Estimates, from a fitted model

# ML-estimated Debye temperature [K]; ML-estimated bulk modulus B [GPa]; ML-estimated highest phonon frequency [cm-1]; ML-estimated thermal conductivity λ [W/(m K)]; ML-estimated elastic modulus [GPa]
LiBi<sub>2</sub>Rh | 159, 59, 300, 13.2, 55
Sn0.95Si0.05Se | 187, 33.2, 250, 1.15, 43
Cr<sub>7</sub>Si<sub>3</sub> | 685, 172, 440, 11.4, 330
CuSnF4 (P-1) | 243, 31.6, 560, 0.99, 42
MgNbBi<sub>2</sub>Pt<sub>2</sub> (I-42d) | 200, 120, 260, 1.78, 110
SrCeFe4 | 242, 72, 270, 7.5, 74
HoSnMn | 257, 75, 200, 2.43, 110
MnAsIr | 276, 144, 280, 4.95, 150